| compound | space group | method | remark | highest zone-center phonon [cm⁻¹] |
|---|---|---|---|---|
| Al2TiO5 | Pnma, #62 | ML-r2SCANh | without LO-TO splitting | 970 |
| Sr2YMn2AlO7 | Ima2, #46 | ML-r2SCAN+U | without LO-TO splitting | 791 |
| CuZrNb2O8 | P2 | ML-hybrid DFT (HSE06) | without LO-TO splitting | 852 |
| KNaCaNbAs3 | Pnma, #62 | ML-r2SCAN+rVV10 | without LO-TO splitting | 336 |
| TlFe6O12 | Pbca, #61 | ML-r2SCAN+U | without LO-TO splitting | 691 |
| Ag2MgP2S6 | C2/c | ML-r2SCAN+rVV10 | without LO-TO splitting | 572 |
| CrBiO3 | P-1 | ML-DFT (r2SCAN) | without LO-TO splitting | 675 |
| TcPd6Au | C2/m, #12 | ML-DFT (r2SCAN) | without LO-TO splitting | 217 |
| YFe2(P2O7)2 | P-1, #2 | ML-r2SCAN+U | without LO-TO splitting | 1213 |
| K3Fe6C3O16 | P2/c, #13 | ML-r2SCAN+U | without LO-TO splitting | 1551 |
| Na20Li4Co10Ag6O25 | P21 | ML-r2SCAN+U | without LO-TO splitting | 718 |
| Hf7TiO16 | P-1 | ML-hybrid DFT (HSE06) | without LO-TO splitting | 809 |